| formula | symmetry | case | functional | remark | result |
|---|---|---|---|---|---|
| F-43m BP(110)/Cmc2_1 Si2N2O(100) heterojunction | - | - | ML-r2SCAN+rVV10 with HSE06 band edges | - | barrier height for holes going from BP to Si2N2O 2.05 eV |
| orthorhombic HoNbB2 | Amm2 | - | ML-r2SCAN+rVV10 | - | modulus of elasticity in shear 117 GPa |
| orthorhombic NaMg2F5 | Cmcm | - | ML-r²SCAN | - | electron band mass 0.58 m_0 |
| orthorhombic Sc6CoNi2 | Immm | - | ML-r²SCAN | - | plasma frequency 1.56 eV |
| Mg5Ga2 on AlSb(110) | - | - | ML-r²SCAN | - | interfacial energy 0.37 J/m² |
| tetragonal NbAs | I4_1md | As_i diffusion, path: the easiest | ML-r2SCAN on a learned potential's paths | - | migration energy 0.76 eV |
| 1L-Bi2Se3 supported on IrTe2 | - | - | ML-r2SCAN+rVV10 | - | unrelaxed W_sep 0.29 J/m² |
| Ba4Ca2P3F9 | P-62c | - | ML-HSE06 | - | estimated bandgap energy 1.41 eV |
| CaAuGaAl2 | I4mm | - | ML-r²SCAN | - | modulus of elasticity in shear 41.7 GPa |
| tetragonal LaFeGeH(112) | P4/nmm | - | ML-PBEsol | - | workfunction 3.42 eV |
| α-Al | - | Sn at infinite dilution | ML-r²SCAN | - | E_sol relative to the pure solute element 1.14 eV |
| monoclinic NaLaSiS4 | P2_1 | T = 300 K | ML-r2SCAN+rVV10 | - | k_L (no isotope scattering) 0.71 W/m-K |
| a-Sr0.8Ge0.2O1.2 gate dielectric on 4H-SiC | - | - | ML-r2SCAN with hybrid band edges | a learned potential made the glass; this method failed a lab check | ΔE_c (Sr0.8Ge0.2O1.2 relative to 4H-SiC) -0.33 eV |
| a-(ZrO2)0.67(TiO2)0.283(La2O3)0.047 | - | - | ML-r²SCAN | a learned potential made the glass | static dielectric constant ε_0 25.1 |
| C2/m ZnV2O6(201) covered by Cmcm ZrSi2(001) | - | - | ML-r2SCAN+rVV10 | this method failed a lab check | ideal work of separation 1.46 J/m² |
| Fm-3m YP(100) covered by I4/mcm Ir3Si(001) | - | - | ML-r2SCAN+rVV10 | this method failed a lab check | ideal work of separation 3.23 J/m² |